# Surrogate-model predictions for known or invented materials

| Compound | Theory | Remark | Electron barrier from the first layer into the second [eV] |
|---|---|---|---|
| Ag0.5K0.5NbO3/Pb0.5Sr0.5TiO3 heterostructure (substrate: BaSnO3(001)) | an ML model of a dielectric-dependent hybrid with spin–orbit coupling | this method failed a lab check | 0.42 |
| PbGe0.75Ti0.25O3/SrGeO3 heterostructure (substrate: PbSnO3(001)) | an ML model of a dielectric-dependent hybrid with spin–orbit coupling | this method failed a lab check | -1.21 |
| SrTi0.75Hf0.25O3/KNbO3 heterostructure (substrate: KNbO3(001)) | an ML model of a dielectric-dependent hybrid with spin–orbit coupling | this method failed a lab check | -0.73 |
| BaTiO3/Ba0.5Sr0.5Zr0.25Ti0.75O3 on KNb0.5Sb0.5O3(001) | an ML model of a dielectric-dependent hybrid with spin–orbit coupling | this method failed a lab check | 0.07 |
| β-Al1.25In0.5Ga0.25O3/β-Al1.25In0.25Ga0.5O3 heterostructure (substrate: β-Al1.5Ga0.5O3(010)) | an ML model of a dielectric-dependent hybrid with spin–orbit coupling | this method failed a lab check | 0.44 |
| Ba0.5Pb0.5Zr0.25Ti0.75O3/YIn0.75Sc0.25O3 heterostructure (substrate: KTaO3(001)) | an ML model of a dielectric-dependent hybrid with spin–orbit coupling | this method failed a lab check | 2.14 |
| PbZrO3/KNbO3 heterostructure (substrate: KVO3(001)) | an ML model of a dielectric-dependent hybrid with spin–orbit coupling | this method failed a lab check | -1.10 |
| β-Ga0.5Al1.5O3/β-Ga0.75Al1.25O3 heterostructure (substrate: β-Al0.5Ga1.5O3(001)) | an ML model of a dielectric-dependent hybrid with spin–orbit coupling | this method failed a lab check | -0.18 |
| PbTiO3/KTa0.5Nb0.5O3 on K0.5Ag0.5Ta0.75Sb0.25O3(001) | an ML model of a dielectric-dependent hybrid with spin–orbit coupling | this method failed a lab check | -0.19 |
| SrGe0.75Hf0.25O3/SrHfO3 heterostructure (substrate: GdScO3(001)) | an ML model of a dielectric-dependent hybrid with spin–orbit coupling | this method failed a lab check | 1.57 |
| SrTi0.75Ge0.25O3/KNb0.75Sb0.25O3 on LaScO3(001) | an ML model of a dielectric-dependent hybrid with spin–orbit coupling | this method failed a lab check | -0.61 |
| β-Al1.25In0.25Ga0.5O3/β-Ga1.25Al0.75O3 heterostructure (substrate: β-AlIn0.25Ga0.75O3(−201)) | an ML model of a dielectric-dependent hybrid with spin–orbit coupling | this method failed a lab check | -0.20 |
| PbTiO3/LaScO3 heterostructure (substrate: Ba0.5Pb0.5SnO3(001)) | an ML model of a dielectric-dependent hybrid with spin–orbit coupling | this method failed a lab check | 2.77 |
| CaZrO3/PbGeO3 heterostructure (substrate: SrZr0.5Hf0.5O3(001)) | an ML model of a dielectric-dependent hybrid with spin–orbit coupling | this method failed a lab check | -3.78 |
| K0.5Ag0.5NbO3/BiLuO3 on YLuO3(001) | an ML model of a dielectric-dependent hybrid with spin–orbit coupling | this method failed a lab check | 1.57 |
| β-Al0.75In0.5Ga0.75O3/β-Ga0.75Al1.25O3 heterostructure (substrate: β-Ga2O3(001)) | an ML model of a dielectric-dependent hybrid with spin–orbit coupling | this method failed a lab check | 1.03 |